Machine-learning estimates, not calculations

When SrHg(100) covered by Nb2C(100) is calculated with ML-estimated r2SCAN+rVV10, the ideal work of separation is 2.21 J m⁻².

We ran ML-estimated r2SCAN+rVV10 on Pm-3m Ti3AlC(110) on Fm-3m Co2FeAl(110) and found that its ideal work of separation is 4.55 J m⁻².

We ran ML-estimated r2SCAN+rVV10 on Mo3B2(100) covered by hexagonal C(0001) and found that its ideal work of separation is 1.24 J m⁻².

When AgYTe2(001) covered by PbS(111) is calculated with ML-estimated r2SCAN+rVV10, the ideal work of separation is 0.27 J m⁻².